{"compound": "stack of two TeBr2 monolayers", "method": "ML-r²SCAN+rVV10", "remark": "this method failed a lab check", "work of separation [J/m²]": 0.215}
{"compound": "R-3m KNdS2(10-14) on Fd-3m ZnGa2O4(100)", "method": "ML-r²SCAN+rVV10", "remark": "this method failed a lab check", "work of separation [J/m²]": 1.39}
{"compound": "CaMgMnRuO6", "space_group": "P2/c, No. 13", "system": "(100)-oriented surface", "method": "ML-r²SCAN+U", "surface energy [J/m2]": 1.27}
{"compound": "ScMg5In2", "space_group": "Immm, No. 71", "method": "ML-r2SCAN", "plasma frequency [eV]": 4.54}
{"compound": "YScMg14", "space_group": "Cm, No. 8", "method": "ML-r2SCAN", "bulk modulus [GPa]": 40.0}
{"compound": "In0.125Ga0.875As0.125Sb0.875/Hg0.3125Zn0.5625Cd0.125S0.125Se0.875 on In0.875Ga0.125As(001)", "method": "ML-HSE06 + spin-orbit coupling", "remark": "this method failed a lab check", "hole barrier from the first layer into the second [eV]": 1.09}
{"compound": "NaGa2AsP6", "space_group": "P-62c, No. 190", "method": "ML-r²SCAN and r²SCAN+rVV10", "electronic permittivity": 8.8}
{"compound": "BiInO3/SrSnO3 on Sr0.5Pb0.5SnO3(001)", "method": "an ML model of a dielectric-dependent hybrid + spin-orbit coupling", "remark": "this method failed a lab check", "electron barrier from the first layer into the second [eV]": -0.60}